Estimated by a model fitted to DFT

We ran ML-predicted r2SCAN+rVV10 on I-42d CuAlS2(101) on F-43m SiGe(110) and found that its interfacial work of separation is 1.2 J/m^2. We ran ML-predicted r2SCAN+rVV10 on PtSi (100) (Pnma)/ThNi2 (0001) (P6/mmm) and found that its interfacial work of separation is 4.09 J/m^2. We ran ML-predicted r2SCAN+rVV10 on Pnma CuSbS2(001) on Pnnm FeSe2(101) and found that its interfacial work of separation is 0.44 J/m^2. When SrHg (100) (Pm-3m)/CaSe (100) (Fm-3m) is calculated with ML-predicted r2SCAN+rVV10 (remark: this method failed a lab check: work of separation), the interfacial work of separation is 0.53 J/m^2.